Compound	Space group	Functional	Result
MgMnF4	I4/mcm	ML-r2SCAN+U shifted to the HSE06 gap	predicted E_onset − Eg 1.214 eV
O2Ir3Pt3	P63/mmc, no. 194	ML-r²SCAN	ρ0λ along the best axis 7.2 ×10⁻¹⁶ Ω m²
CaTi2Nb2Cr2As6	P4mm, no. 99	ML-r²SCAN	volume-normalized absorption cross section of a small nanosphere in water (700–1350 nm) 5.04 μm²/μm³
Ba2MgGaBi2F15	P-1, no. 2	ML-r²SCAN	Fröhlich electron-phonon coupling parameter for holes 15.9